ML estimates (not calculations):

[ML-HSE06] amorphous Se66Ga23Si11 (remark: a learned potential made the glass): predicted gap without tail states = 2.4 eV
[ML-r2SCAN] VYBa2O6 (C2/m): mh = 2.7 m_0